Estimates from a network trained on simulations for known or invented materials (not first-principles results)

With ML-BEEF-vdW, on RPBE's structures, we obtain for NpV₅N₅(001) [C2/m, No. 12] an energy of adsorption Ead of hydrogen at the BEEF-vdW level of -0.38 eV.
Calculations on ZnSbTe(201) [C2/m, No. 12] with an ML model of the study of adsorption in HSE06+D4 (starting from r2SCAN+rVV10's structures) yield an energy of adsorption of chlorine from D4-corrected HSE06 of -0.27 eV.